Co12Y3Si3Ge8 (space group P-3m1, no. 164) | ML-r²SCAN | plasma frequency 2.91 eV
AlHf3B8 (0001) (space group P6/mmm, no. 191) | ML-RPBE | adsorption energy of H by RPBE -0.53 eV
cubic LaPb3 (100) deposited on marcasite-type OsSb2 (010) | ML-r²SCAN+rVV10 with HSE06 band edges (remark: this method failed a lab check) | electron barrier 0.06 eV
AlZrSe glass (atomic ratio Al:Zr:Se = 46:24:30) | ML-r²SCAN with HSE06's shift (remark: a learned potential made the glass; this method failed a lab check) | estimated Tauc gap 2.25 eV
CaRhSc6 (321) (space group Pm-3, no. 200) | ML-PBEsol | work function 3.07 eV
Ca (calcium) (space group Im-3m, no. 229), dilute limit of Si doping | ML-r²SCAN | heat of solution from its element -0.38 eV
Ba2TmBiO6 (space group R-3), (01-12) surface | an ML model of the study of adsorption in HSE06 (starting from r²SCAN's structures) | adsorption energy of N by HSE06 1.96 eV
TiSb(PO4)3 (space group R-3), (01-15) surface | ML-r²SCAN | ionization potential 7.90 eV